Estimates, from a fitted model

Columns: ML-estimated lattice thermal conductivity [W/(m K)]; ML-estimated formation enthalpy [eV/atom]; ML-estimated thermal conductivity [W/(m K)]; ML-estimated hardness H [GPa]
YV6O8, 13.7, -2.56, 5.8, 10.6
ScTe2Ag, 0.76, -0.92, 1.00, 1.34
Ta0.86Co0.85Ni0.15Bi, 2.42, -0.08, 1.88, 5.7
SrGa2Sb2, 2.99, -0.55, 3.18, 3.13
YbZn2Bi2, 2.15, -0.41, 1.92, 1.70
Ce0.67Ge0.33Sb2O, 1.75, -1.43, 1.37, 3.75
SiBi2SO8, 1.37, -1.82, 1.48, 4.17
O2NbF2, 3.05, -2.84, 2.69, 3.97